Formula, Symmetry, Case, Method, Remark, Result
ScPd3/AlN(000-1), -, -, ML-r2SCAN with HSE06 band edges, this method failed a lab check, n-SBH 2.05 eV
Sr3YScAl4O12, R3, (02-21) slab, ML-r²SCAN, -, ionization energy 5.29 eV
β-Al0.75Ga1.25O3/β-Al0.5In0.5GaO3 on β-Al0.75In0.5Ga0.75O3(001), -, -, an ML model of a dielectric-dependent hybrid with spin–orbit coupling, this method failed a lab check, conduction-band offset (second layer minus the first layer) -0.53 eV
solid solution of aluminum in molybdenum at a temperature of 800 K, -, -, ML-r²SCAN, -, Gibbs energy of GB segregation -0.23 eV
ordered Ca3SbAs0.25P0.75, P31m, -, ML-r2SCAN+rVV10, -, hole mass 0.61 m₀
Y2VFe16, R3m, -, ML-r²SCAN, -, ΔE_f -0.01 eV/atom
MgSe2, Pa-3, substitutional N impurity at the Se site, ML-DD-RSH-CAM, further charges may be stable, (0/-) thermodynamic transition level above the valence band edge 0.89 eV
Pd(001) on B-terminated YB2(0001) (aluminium diboride type), -, -, ML-r2SCAN+rVV10, this method failed a lab check, work of separation 5.03 J/m²